Surrogate-model predictions

tetragonal Co₂B(110)/hexagonal MoTe₂(0001) by ML-r²SCAN+rVV10 (remark: this method failed a lab check: work of separation) => work of separation W_sep 1.65 J/m²